| Formula | Symmetry | Theory | Hole eff. mass [m_0] |
|---|---|---|---|
| trigonal NaSc2SiNi2O8 | P3m1, #156 | ML-r2SCAN+U | 4.2 |
| Rb4Ag2SbAs | Amm2 | ML-r2SCAN+rVV10 | 2.98 |
| monoclinic Sr9Fe3Si4Sn2O24 | C2/c, #15 | ML-r2SCAN+U | 20.2 |
| triclinic MnFeMo2O8 | P-1, #2 | ML-r2SCAN+U | 10.7 |
| cubic Ba2CaRhO6 | Fm-3m, #225 | ML-r2SCAN | 2.64 |
| monoclinic KPO3NH3 (monopotassium phosphoramidate) | P21/c, #14 | ML-r2SCAN | 18.3 |
| tetragonal C16H8O10Sc2 | I4122, #98 | ML-r2SCAN+rVV10 | 6.0 |
| monoclinic CoBi3SbS7 | P21, #4 | ML-HSE06 | 1.73 |